{"formula": "Ba3Au on amorphous Al2O3", "xc": "ML-r2SCAN", "remark": "a learned potential made the glass", "ideal work of separation with unrelaxed surfaces [J m⁻²]": 2.14}
{"formula": "HfTi on top of amorphous ZrO2", "xc": "ML-r2SCAN", "remark": "a learned potential made the glass", "ideal work of separation with unrelaxed surfaces [J m⁻²]": 4.67}
{"formula": "W3Ba on top of amorphous SiO2", "xc": "ML-r2SCAN", "remark": "a learned potential made the glass", "ideal work of separation with unrelaxed surfaces [J m⁻²]": 2.03}
{"formula": "GaSr on top of amorphous ZrO2", "xc": "ML-r2SCAN", "remark": "a learned potential made the glass", "ideal work of separation with unrelaxed surfaces [J m⁻²]": 2.48}
{"formula": "AlTl3 on top of amorphous ZrO2", "xc": "ML-r2SCAN", "remark": "a learned potential made the glass", "ideal work of separation with unrelaxed surfaces [J m⁻²]": 0.87}
{"formula": "OsPb on top of amorphous ZrO2, with 2 O/nm² at the interface", "xc": "ML-r2SCAN", "remark": "a learned potential made the glass", "ideal work of separation with unrelaxed surfaces [J m⁻²]": 1.05}
{"formula": "CaHf on top of amorphous Al2O3", "xc": "ML-r2SCAN", "remark": "a learned potential made the glass", "ideal work of separation with unrelaxed surfaces [J m⁻²]": 2.78}
{"formula": "Ru3Pt on top of amorphous Al2O3, with 4.5 O/nm² at the interface", "xc": "ML-r2SCAN", "remark": "a learned potential made the glass", "ideal work of separation with unrelaxed surfaces [J m⁻²]": 1.67}
{"formula": "crystalline V3NiC4 on top of amorphous ZrO2", "xc": "ML-r2SCAN", "remark": "a learned potential made the glass", "ideal work of separation with unrelaxed surfaces [J m⁻²]": 1.48}
{"formula": "crystalline PdAg on amorphous ZrO2", "xc": "ML-r2SCAN", "remark": "a learned potential made the glass", "ideal work of separation with unrelaxed surfaces [J m⁻²]": 0.73}
{"formula": "crystalline Hf3NbN4 on amorphous HfSiO4 with 4.5 O/nm² between them", "xc": "ML-r2SCAN", "remark": "a learned potential made the glass", "ideal work of separation with unrelaxed surfaces [J m⁻²]": 3.76}
{"formula": "Mo3Nb on amorphous Al2O3", "xc": "ML-r2SCAN", "remark": "a learned potential made the glass", "ideal work of separation with unrelaxed surfaces [J m⁻²]": 2.42}
{"formula": "CaIn on top of amorphous Al2O3, with 2 O/nm² at the interface", "xc": "ML-r2SCAN", "remark": "a learned potential made the glass", "ideal work of separation with unrelaxed surfaces [J m⁻²]": 2.52}
{"formula": "LuIr on top of amorphous Al2O3", "xc": "ML-r2SCAN", "remark": "a learned potential made the glass", "ideal work of separation with unrelaxed surfaces [J m⁻²]": 2.91}
{"formula": "crystalline Ga3Rh on amorphous Al2O3 with 4.5 O/nm² between them", "xc": "ML-r2SCAN", "remark": "a learned potential made the glass", "ideal work of separation with unrelaxed surfaces [J m⁻²]": 2.35}
{"formula": "Au3Ta on top of amorphous HfO2", "xc": "ML-r2SCAN", "remark": "a learned potential made the glass", "ideal work of separation with unrelaxed surfaces [J m⁻²]": 1.01}